ML estimates (not calculations)

Within ML-DFT (r2SCAN), the (010) surface of IrGa3 (space group Cmcm) is found to have a workfunction of 4.40 eV.
Ti3P-type Ta3Ge(100) surface was studied in ML-DFT (r2SCAN), where its workfunction equals 3.98 eV.
The (100) facet of Ti-Mg-Rh compound Ti4MgRh (space group F-43m) was studied in ML-DFT (r2SCAN), where its workfunction equals 3.60 eV.
The (110) facet of Li-Pd-Ga compound LiPd2Ga3 (space group P4/mmm) was studied in ML-DFT (r2SCAN), where its workfunction equals 4.20 eV.
Within ML-DFT (r2SCAN), the (110) surface of Zr3AuIn2 (space group P4/mmm) is found to have a workfunction of 3.91 eV.
Within ML-DFT (r2SCAN), the (312) surface of Hf2Pb (space group I4/mcm) is found to have a workfunction of 3.96 eV.
The (31-2) surface of CuSi (space group Cm) was studied in ML-DFT (r2SCAN), where its workfunction equals 4.67 eV.
The (211) facet of LaCoSi4 (lanthanum cobalt silicide) (space group Pbam) was studied in ML-DFT (r2SCAN), where its workfunction equals 3.84 eV.